Output of a DFT surrogate for possibly hypothetical materials (not simulated directly):

C₆H₁₄F₂NpN₂O₄ in C2/c by ML-r2SCAN+rVV10 -> average electron effective mass 30 mₑ
Ag₈Rb₈Sb₃Se₁₆U in Pnma by ML-r2SCAN+rVV10 -> average electron effective mass 4 mₑ
C₁₂H₂₂CdN₄Cu₁₄ in P1̄ by ML-r2SCAN+rVV10 -> average electron effective mass 1.2 mₑ
Bi₂F₁₈Fr₄Mn₅ in P1̄ by ML-r2SCAN+U -> average electron effective mass 1.5 mₑ